formula	space group	theory	bulk resistivity at room temperature [uOhm cm]
intermetallic Tc<sub>2</sub>Ni<sub>9</sub>Ag	Fm-3m	ML-PBEsol	34.2
CaInAl	Pnma	ML-PBEsol + spin-orbit coupling	33.7
Pa2MnH	P-6m2	ML-r²SCAN	48
Er2AuGa	P4/mmm	ML-r²SCAN	38.0
Cu24Al7Pb	Fm-3m	ML-PBEsol + spin-orbit coupling	8.4
intermetallic Ca<sub>6</sub>ZnBi<sub>2</sub>	P-62m	ML-r²SCAN	90
Al19Co2Cu3	P2/m	ML-r²SCAN	17.9
Co<sub>4</sub>Fe<sub>3</sub>Ga<sub>2</sub>Mn<sub>3</sub>Ca<sub>2</sub>	P3m1	ML-r²SCAN	42.0